Formula  Space group  Case  Theory  Barrier height for migration [eV]
Sc2Ag3Sb3  Cmcm  Sb migration by the vacancy mechanism, path: the easiest  ML-r2SCAN+rVV10 on a learned potential's paths  0.82
barium metastannate (BaSnO3)  R3m, rhombohedral  O vacancy (v_O) diffusion, ion charge: -2, path: the easiest  ML-HSE06 on a learned potential's paths  0.74
Ba2CdO6U  Fm-3m, cubic  interstitial Cd diffusion, ion charge: 2, path: the easiest  ML-r2SCAN on a learned potential's paths  0.28
AlMg  Pm-3m, cubic  interstitial Mg diffusion, path: the easiest  ML-r2SCAN on a learned potential's paths  0.02
Ba2O16Ti7  I212121, orthorhombic  Ba vacancy (v_Ba) diffusion, ion charge: 2, path: the easiest  ML-r2SCAN on a learned potential's paths  1.89
zinc(II) sulfate (ZnSO4)  Cmcm, orthorhombic  Zn vacancy (v_Zn) diffusion, ion charge: 3, path: the easiest  ML-HSE06 on a learned potential's paths  1.07
anhydrous magnesium chloride (MgCl2)  Pnma, orthorhombic  interstitial Cl diffusion, ion charge: -1, path: the easiest  ML-HSE06 on a learned potential's paths  0.08
GaIn3Sb4  P-43m  In migration by the vacancy mechanism, charge: 3, path: the easiest  ML-HSE06 on a learned potential's paths  1.54
thorium(II) oxide (ThO)  P-62m, hexagonal  interstitial O diffusion, path: the easiest  ML-r2SCAN on a learned potential's paths  1.70
As4CdGa4Te  R3m, rhombohedral  interstitial Cd diffusion, ion charge: 2, path: the easiest  ML-HSE06 on a learned potential's paths  0.34
wolframite-type indium orthoniobate  -  In vacancy (v_In) diffusion, ion charge: 3, path: the easiest  ML-r2SCAN on a learned potential's paths  2.34
KNaS  P4/nmm, tetragonal  interstitial Na diffusion, ion charge: 1, path: the easiest  ML-r2SCAN+rVV10 on a learned potential's paths  0.33
Ag2PtS3  Cmc21, orthorhombic  interstitial Ag diffusion, ion charge: 1, path: the easiest  ML-r2SCAN on a learned potential's paths  0.12
cadmium hafnate (CdHfO3)  R3c, rhombohedral  Cd vacancy (v_Cd) diffusion, ion charge: 2, path: the easiest  ML-HSE06 on a learned potential's paths  2.37
C3N20Zr12  Pmn21, orthorhombic  N vacancy (v_N) diffusion, ion charge: 2, path: the easiest  ML-r2SCAN on a learned potential's paths  1.30
Ca2SiO4  C2/c  Ca migration by the vacancy mechanism, charge: 2, path: the easiest  ML-HSE06 on a learned potential's paths  0.95